These calculated values have been blurred a little, so none is exact

rutile SnO2, Ta_Sn-Zn_Sn pair by approximate HSE06 -> transition level above valence band (0/-1) 0.65 eV